A fitted model's guesses for real and hypothetical materials (not simulated directly):

With ML-r2SCAN+rVV10, we obtain for rhombohedral CsClF2 (space group R-3m, #166) a conduction-band density-of-states effective mass of 3 m_e.

Calculations on Ba3GeTe4 (space group Pnma) with ML-r2SCAN+rVV10 yield a conduction-band density-of-states effective mass of 1.4 m_e.

Calculations on orthorhombic Ag2LaGaO4 (space group Pmn2_1, #31) with ML-r2SCAN yield a conduction-band density-of-states effective mass of 0.4 m_e.

Calculations on AgVO3·H2O (space group Pnma) with ML-r2SCAN+rVV10 yield a conduction-band density-of-states effective mass of 9 m_e.